Estimated by a model fitted to DFT

formula  symmetry  case  method  result
ZnSe  -  Ba on interstitial sites carrying total charge +2, zinc-blende  ML-predicted r2SCAN  migration enthalpy 1.13 eV
ZrO2  -  Al atom at an interstitial site [+3], monoclinic  estimated r2SCAN  activation energy for migration 2.21 eV
YF3  Pnma  interstitial Cr atom carrying total charge +3, orthorhombic  ML-r2SCAN  migration energy 1.86 eV
In2O3  Ia-3  migration of interstitial C, bixbyite, charge +4  ML-r2SCAN  hopping barrier for long-range diffusion 1.69 eV
3C-SiC  -  Zr_Si + V_Si complex in the +1 charge state  surrogate HSE06  rate-limiting migration barrier 6.56 eV
ZrSiO4  I41/amd  S_O–V_O pair carrying total charge 0, zircon-type  ML-predicted HSE06  migration barrier 4.17 eV
Ga2O3  -  -3 state of Lu on Ga moving with a neighbouring V_Ga, β-phase  ML-r2SCAN  energy barrier for diffusion (excluding formation) 2.11 eV
SiO2  -  S in interstitial configuration in the +2 charge state, α-quartz  ML-estimated HSE06  migration enthalpy 0.97 eV
rutile SnO2  -  interstitial W atoms with charge +1  ML-r2SCAN  activation energy for migration 1.2 eV
Al2O3  -  mobile interstitial W [0], corundum  ML-estimated r2SCAN  diffusion barrier 2.32 eV
zinc-blende CdTe  -  -2 state of N atom at an interstitial site  ML-predicted HSE06  migration barrier 1.16 eV
HfO2  -  Ti interstitial carrying total charge 0, monoclinic  estimated r2SCAN  long-range migration barrier 2.72 eV
BeO  P63mc  Br in interstitial configuration carrying total charge +1, wurtzite  ML-r2SCAN  long-range migration barrier 1.91 eV
ZnS  F-43m  Hf interstitial with charge +2, zinc-blende  estimated r2SCAN  rate-limiting migration barrier 1.2 eV
Y2O3  -  Mn interstitial [+1], bixbyite  surrogate r2SCAN  activation energy for migration 0.8 eV
GaSb  -  Sc in interstitial configuration with charge +3, zinc-blende  surrogate r2SCAN  energy barrier for diffusion (excluding formation) 1.2 eV